Estimated by a model fitted to DFT

| Formula | Space group | System | Theory | Remark | Result |
|---|---|---|---|---|---|
| InGaZnO4 | P2/m | P on Zn's site next to Y on Ga's site, an ordered alloy | ML-predicted DFT-HSE06 | - | binding energy (positive if they attract) (between neutral defects) 0.29 eV |
| hexagonal La2O3 | P-3m1 | S on O's site next to interstitial F | ML-estimated DFT-HSE06 | shallow levels aren't counted | transition level above valence band (+3/+1) 1.67 eV |
| 2H-tungsten(IV) selenide | - | complex formed by Li at an interstitial site and Sn at the W position | estimated DFT-HSE06 | - | binding energy (positive if they attract) (Sn_W(-2) + Li_i(+1) → Sn_W–Li_i(-1)) 0.87 eV |
| gallium monoarsenide | - | complex formed by I at the As position and As on the Ga site | surrogate DFT-HSE06 | - | binding energy (positive if they attract) (As_Ga(0) + I_As(+2) → As_Ga–I_As(+2)) 0.73 eV |
| 4H-carborundum | - | vacancy-assisted diffusion of substitutional Mn on Si sites, neutral | ML-predicted DFT-r2SCAN | - | migration barrier 4.63 eV |
| 2H-moly disulfide | - | complex formed by Cu at an interstitial site and Cl at the S position | estimated DFT-HSE06 | shallow levels aren't counted | transition level above valence band (+1/0) 0.79 eV |
| h-boron nitride | P63/mmc, hexagonal | complex formed by Lu at the B position and Hf at the B position | surrogate DFT-HSE06 | - | binding energy (positive if they attract) (between neutral defects) 0.99 eV |
| InP | F-43m | Re migration by the interstitial mechanism, zinc-blende, charge +3 | ML-predicted DFT-HSE06 | - | migration barrier 1.72 eV |
| Si3N4 | P63/m | Zn migration by the interstitial mechanism, β-phase, charge 0 | ML-estimated DFT-r2SCAN | - | migration barrier 0.14 eV |
| zircon-type hafnium(IV) silicate | - | complex formed by Ni at an interstitial site and Ge at the Hf position | ML-predicted DFT-HSE06 | shallow levels aren't counted | transition level above valence band (-2/-3) 7.1 eV |
| zinc-blende boron monoarsenide | - | Nb interstitial migration, neutral | estimated DFT-HSE06 | - | migration barrier 2.73 eV |
| baddeleyite-type hafnium(IV) oxide | - | complex formed by a vacant O site and Te at the O position | ML-estimated DFT-HSE06 | - | binding energy (positive if they attract) (Te_O(-1) + v_O(-1) → Te_O–v_O(-2)) 1.46 eV |
| rhombohedral yttrium oxide fluoride | - | Hf interstitial migration, +4 charge state | estimated DFT-r2SCAN | - | migration barrier 2.14 eV |
| zinc-blende ZnSe | F-43m | Nb on Zn's site next to a vacancy of Se | ML-estimated DFT-HSE06 | - | binding energy (positive if they attract) (Nb_Zn(-1) + v_Se(0) → Nb_Zn–v_Se(-1)) 1.3 eV |
| diamond cubic Si | Fd-3m | Pd on Si's site next to interstitial Si | ML-DFT-HSE06 | shallow levels aren't counted | transition level above valence band (0/-1) 0.96 eV |
| anatase titanium(IV) oxide | - | complex formed by Zn at the Ti position and Ga at the Ti position | estimated DFT-HSE06 | - | binding energy (positive if they attract) (between neutral defects) 0.63 eV |
| α-Al2O3 | R-3c | Nb on Al's site next to Si on Al's site | ML-DFT-HSE06 | - | binding energy (positive if they attract) (Nb_Al(-1) + Si_Al(-2) → Nb_Al–Si_Al(-3)) 1.12 eV |
| AlAs | F-43m | Nb migration by the interstitial mechanism, zinc-blende, charge +2 | ML-predicted DFT-HSE06 | - | migration barrier 2.01 eV |
| wurtzite GaN | P63mc | interstitial Be next to interstitial O | ML-estimated DFT-HSE06 | - | binding energy (positive if they attract) (Be_i(+2) + O_i(0) → Be_i–O_i(+2)) 0.81 eV |
| Ga2O3 | C2/m | Te migration by the interstitial mechanism, β-phase, charge +2 | ML-estimated DFT-HSE06 | - | migration barrier 0.64 eV |
| C | Fd-3m | Ag on C's site next to Al on C's site | surrogate DFT-HSE06 | shallow levels aren't counted | transition level above valence band (0/-1) 2.13 eV |
| bixbyite diindium trioxide | Ia-3, cubic | complex formed by Cl at the O position and Cl at the O position | ML-estimated DFT-HSE06 | - | binding energy (positive if they attract) (Cl_O(+1) + Cl_O(+1) → Cl_O–Cl_O(+2)) -0.29 eV |
| cadmium(II) telluride | - | complex formed by H at an interstitial site and B at the Cd position | surrogate DFT-HSE06 | - | binding energy (positive if they attract) (B_Cd(+1) + H_i(+1) → B_Cd–H_i(+2)) 0.09 eV |
| cubic scandium sesquioxide | - | complex formed by P at the Sc position and Ba at the Sc position | ML-estimated DFT-HSE06 | shallow levels aren't counted | transition level above valence band (+2/+1) 0.86 eV |
| germanium | - | complex formed by a substitutional Zn impurity and a substitutional Zn impurity | ML-predicted DFT-HSE06 | - | binding energy (positive if they attract) (between neutral defects) -0.11 eV |
| HfZrO4 | Pc | Sb on Zr's site next to W on Hf's site, an ordered alloy | ML-predicted DFT-HSE06 | - | binding energy (positive if they attract) (Sb_Zr(+1) + W_Hf(+2) → Sb_Zr–W_Hf(+3)) 0.01 eV |
| monoclinic zirconium(IV) oxide | - | complex formed by In at the Zr position and As at the Zr position | estimated DFT-HSE06 | - | binding energy (positive if they attract) (As_Zr(+1) + In_Zr(-1) → As_Zr–In_Zr(0)) 0.42 eV |
| CaF2 | Fm-3m | Ge on Ca's site next to Sr on Ca's site | ML-DFT-HSE06 | - | binding energy (positive if they attract) (between neutral defects) 0.17 eV |
| α-quartz germanium(IV) oxide | P3121, trigonal | complex formed by Se at the O position and B at the Ge position | surrogate DFT-HSE06 | - | binding energy (positive if they attract) (Fermi level at the host's own trapped hole's level) 3.02 eV |
| Cu2O | Pn-3m | P migration by the interstitial mechanism, cuprite, charge +5 | surrogate DFT-r2SCAN | - | migration barrier 1.81 eV |
| aluminium nitride | - | complex formed by a vacant Al site and C at the Al position | ML-DFT-HSE06 | - | binding energy (positive if they attract) (C_Al(+1) + v_Al(+1) → C_Al–v_Al(+2)) 0.91 eV |
| magnesium monoxide | - | complex formed by Na at an interstitial site and Fe at an interstitial site | ML-estimated DFT-HSE06 | - | binding energy (positive if they attract) (Fe_i(+2) + Na_i(+1) → Fe_i–Na_i(+3)) -0.65 eV |